Approximate values from a learned model for materials that may not exist

PbGeSe2 (Pmc2_1, No. 26), Vac_Se center, at the defect's most favorable μ limit by ML-r2SCAN+rVV10 with HSE06 band edges (remark: further charges may be stable) → energy of defect formation with the Fermi level at the gap centre 1.40 eV